Machine-learning estimates for known or invented materials (not calculations)

Calculations on Hf8ZnIn3Si8 (P63/mmc) with ML-DFT (r2SCAN) yield a plasma energy in r2SCAN of 2.88 eV.

Calculations on Co3NiPd3 (C2/m) with ML-DFT (r2SCAN) yield an energy of formation of 0.03 eV per atom.

Calculations on the (530) surface of GaIn4N5 (Cmc21) with ML-DFT (r2SCAN) yield a surface energy of 1.59 J/m².

Calculations on bilayer MgPRb3 with ML-r2SCAN+rVV10 (remark: this method failed a lab check) yield a work of separation of 0.274 J/m².

With ML-DFT (r2SCAN), we obtain for VSi2 on InP(110) an interface energy of 1.62 J/m².

With ML-RPBE, we obtain for the (100) surface of YFe6Ge6 (Cmcm) an adsorption energy of CO by RPBE of -1.57 eV.

With ML-r2SCAN+U, we obtain for VFe22Sn2O37 (P-4m2) an energy of formation of -1.75 eV per atom.

With ML-r2SCAN+rVV10 with HSE06 band edges, we obtain for orthorhombic PtF4(010) on trigonal SiO2(10-10) a valence offset (film less substrate) of 1.01 eV.

With ML-DFT (r2SCAN), we obtain for YCrS3 (Pnma) a mean electron mass of 0.75 electron masses.

Calculations on Pd4Au (I4/m) with ML-DFT (r2SCAN) yield a shear modulus of 46.3 GPa.

With ML-DFT (r2SCAN), we obtain for Y12Co6Pt (Fm-3m) a plasma frequency of 1.42 eV.

With ML-DFT (r2SCAN), we obtain for a (010)-oriented Rb9Li2Pr3Te9Se surface (P-1) (remark: 4f levels left out) an ionization potential of 3.51 eV.

With ML-DFT (r2SCAN), we obtain for a (1-10)-oriented CsInSn2F8 surface (P-1) an ionization potential of 6.12 eV.

Calculations on a-Hf0.9Tm0.1O1.67N0.19 on top of 1L WS2 with ML-r2SCAN with hybrid band edges (remark: a learned potential made the glass; this method failed a lab check; 4f levels left out) yield an electron barrier of 1.95 eV.

With an ML model of the study of adsorption in HSE06 (starting from r2SCAN's structures), we obtain for a (100)-oriented CaY3Ru surface (P2_1/m) an adsorption energy of H by HSE06 of -0.98 eV.

With ML-r2SCAN with HSE06 band edges, we obtain for the S_In defect in In5As3S3 (Pmm2) (remark: further charges may be stable) a transition level above valence band (+1/0) of 0.52 eV.